crystal	space group	case	functional	remark	result
CuCrPaSe₄ (copper chromium protactinium selenide)	P4₁22	-	ML-r²SCAN	-	D_calc 6.68 g/cc
Gd₃VSi₂Ru₄Se₇O₁₂	P2₁/c	-	ML-r²SCAN	-	predicted change in the smallest direct energy gap per unit volumetric strain -0.07 eV
Sc₃Co₂Al intermetallic	Fd-3m	-	ML-r²SCAN	-	speed of longitudinal sound waves 5.66 km s⁻¹
Ba₃SeS₂	C2/m	-	ML-r²SCAN+rVV10	-	elastic stiffness constant C66 24.2 GPa
MnSiGe₃Ru₈Au₃	Pmn2₁	-	ML-r²SCAN	-	α_s (opaque sample) 41.0 %
Be9Sc2N8	P63/mmc	neutral Be vacancy, Be-rich	ML-r²SCAN	-	ΔE_f without atomic relaxation 4.62 eV
Mg2TaN	I-42d	-	ML-r²SCAN+rVV10	-	product of resistivity and electron mean free path along the most favourable axis 19.7 ×10⁻¹⁶ Ω m²
Y₆PtBi₂ intermetallic	P-62m	-	ML-r²SCAN	-	vibrational free energy at 200 K -16.1 meV per atom
ZnSiAsP	I2₁2₁2₁	Si_Zn center	ML-r²SCAN with HSE06 band edges	further charges may be stable	(0/+) level's depth below the conduction band minimum 0.30 eV
Sc₃CuCo₈ intermetallic	R3m	-	ML-r²SCAN	-	transport spin polarization P_t 46 %
Be4Hg4PoGeTe8	P-1	at 300 K	ML-r²SCAN+rVV10	-	median heat-carrier speed 1.32 km s⁻¹
NaNb₃AlO₆F₇	P3	-	ML-r²SCAN	-	mean sound speed 3.49 km s⁻¹